Surrogate-model predictions

Calculations on the W_Hf-Li_i complex in baddeleyite-type HfO2 with surrogate HSE06 (remark: shallow levels aren't counted) yield a +1/0 thermodynamic level (from VBM) of 4.51 eV.